Crystal & Functional & Remark & Unrelaxed work of separation [J/m^2] \\
\hline
NiSi3 on a-HfSiO4, interfacial oxygen 4.5 nm⁻² & ML-r²SCAN & a learned potential made the glass & 1.8 \\